# Machine-learning estimates for real and hypothetical materials

formula	space group	case	method	E_f (close antisite pair) [eV]
orthorhombic O8PuSn3	No. 71	tin–plutonium anti-site defect pair, charge: 0	ML-r²SCAN	0.8
triclinic Co3Fe3O12RuV	No. 1	ruthenium–vanadium anti-site defect pair, charge: 0	ML-r2SCAN+U	0.2